A fitted model's guesses for possibly hypothetical materials (not calculations)

Task: estimate the ML-r2SCAN+U+rVV10 result for the (010) surface of Mg2FeAl3O8 (Imm2).
Answer: ionization energy 6.11 eV

Task: estimate the ML-r2SCAN result for AgCa<sub>2</sub>Sc (P4mm).
Answer: Drude plasma frequency 3.09 eV

Task: estimate the ML-r2SCAN+rVV10 with HSE06 band edges result for a tetragonal Ti<sub>5</sub>Se<sub>4</sub> (110)/rhombohedral CrGeTe<sub>3</sub> (0001) Schottky contact (remark: this method failed a lab check).
Answer: n-type Schottky barrier 0.16 eV

Task: estimate the ML-r2SCAN result for BiBTeO6 (P312).
Answer: electronic part of the relative permittivity (ε<sub>el</sub>) 4.45

Task: estimate the ML-r2SCAN with HSE06's shift result for non-crystalline (SiO<sub>2</sub>)<sub>0.639</sub>(Al<sub>2</sub>O<sub>3</sub>)<sub>0.211</sub>(B<sub>2</sub>O<sub>3</sub>)<sub>0.15</sub> (remark: a learned potential made the glass; this method failed a lab check).
Answer: estimated E<sub>g</sub> (Tauc) 6.88 eV

Task: estimate the ML-PBE0 result for CuSnO3 (P2).
Answer: static ε<sub>r</sub> 11.8

Task: estimate the ML-r2SCAN result for a Ti<sub>2</sub>AgGdO<sub>6</sub>(110) slab (Pmc2<sub>1</sub>).
Answer: ionization energy 6.07 eV

Q: What does ML-r2SCAN+rVV10 with HSE06 band edges give for a Zr2Ni(110) (I4/mcm)/Rb2PtCl6(111) (Fm-3m) stack (remark: this method failed a lab check)?
A: The n-type Schottky barrier is 0.46 eV.

Q: What does ML-r2SCAN give for ordered W<sub>0.5</sub>Mo<sub>0.5</sub>Pd (I-4m2)?
A: The heat of formation is 0.06 eV atom⁻¹.

Task: estimate the ML-r2SCAN result for Na2ZnSnSe4 (I-42m) (at 300 K).
Answer: isotope-pure lattice thermal conductivity (LTC) 1.12 W/m·K

Task: estimate the ML-r2SCAN with hybrid band edges result for amorphous Sm<sub>0.9</sub>Nb<sub>0.1</sub>O<sub>1.6</sub> on top of 4H-SiC (remark: a learned potential made the glass; this method failed a lab check; 4f levels left out).
Answer: conduction band offset (barrier for electrons) -0.20 eV

Q: What does ML-r2SCAN give for Ta4Si7Te8Se8 (F-43m)?
A: The bulk modulus is 29.2 GPa.

Task: estimate the ML-r2SCAN result for Ni<sub>4</sub>ZnZrHfP<sub>4</sub> (R3m).
Answer: estimated electronic band gap 0.00 eV

Q: What does ML-r2SCAN+U give for a W<sub>2</sub>LiF<sub>6</sub>(110) slab (P4<sub>2</sub>nm) (from the bulk band edges)?
A: The ionization energy is 5.73 eV.

Q: What does ML-r2SCAN give for strontium thioaluminate (SrAl<sub>2</sub>S<sub>4</sub>) (Cccm)?
A: The lattice contribution to the thermal conductivity at room temperature (directional average, single isotope per element, r2SCAN + BTE) is 4.3 W/m·K.

Task: estimate the ML-r2SCAN result for amorphous HfO<sub>2</sub> with a crystalline Ni<sub>3</sub>HfC<sub>4</sub> metal gate (remark: a learned potential made the glass).
Answer: unrelaxed work of separation 1.89 J/m^2